Machine-learning estimates, not calculations

With ML-estimated r2SCAN+rVV10, we obtain for the rhombohedral Ni$_3$S$_2$ (10$\bar{1}$1)/tetragonal TaRu (101) interface a W$_{sep}$ of 3.06 J/m². With ML-estimated r2SCAN+rVV10, we obtain for P21/m MoTe2(001) on Pnma PtSi(100) a W$_{sep}$ of 0.78 J/m². Calculations on CuZn(110) on Ta-ended Ta2AlC(0001) (211 MAX structure) with ML-estimated r2SCAN+rVV10 (remark: this method has passed no lab check, and failed one on pairs that react) yield a W$_{sep}$ of 3.95 J/m². Calculations on I4/mcm Ni2B(101) on Pna21 BiInO3(110) with ML-estimated r2SCAN+rVV10 (remark: this method failed a lab check: work of separation) yield a W$_{sep}$ of 1.27 J/m². Calculations on the tetragonal TiSb$_2$ (101)/cubic CaO (100) interface with ML-estimated r2SCAN+rVV10 (remark: this method failed a lab check: work of separation) yield a W$_{sep}$ of 0.84 J/m². Calculations on Pm-3m YPd3(100) on Pcca BiGaO3(010) with ML-estimated r2SCAN+rVV10 (remark: this method failed a lab check: work of separation) yield a W$_{sep}$ of 1.34 J/m². Calculations on the tetragonal TaRu (101)/tetragonal ScPO$_4$ (110) interface with ML-estimated r2SCAN+rVV10 (remark: this method failed a lab check: work of separation) yield a W$_{sep}$ of 1.52 J/m². With ML-estimated r2SCAN+rVV10, we obtain for P-3m1 TiTe2(0001) on Fm-3m Na2S(111) (remark: this method failed a lab check: work of separation) a W$_{sep}$ of 0.27 J/m². With ML-estimated r2SCAN+rVV10, we obtain for the cubic C (110)/cubic Ge (110) interface a W$_{sep}$ of 3.72 J/m². Calculations on the hexagonal ZrB$_2$ (10$\bar{1}$1)/cubic YMg (110) interface with ML-estimated r2SCAN+rVV10 yield a W$_{sep}$ of 2.6 J/m². With ML-estimated r2SCAN+rVV10, we obtain for the cubic TbMg (111)/hexagonal Sm (0001) interface a W$_{sep}$ of 1.57 J/m². Calculations on the cubic ZrMo$_2$ (110)/hexagonal YGa$_2$ (0001) interface with ML-estimated r2SCAN+rVV10 yield a W$_{sep}$ of 3.5 J/m².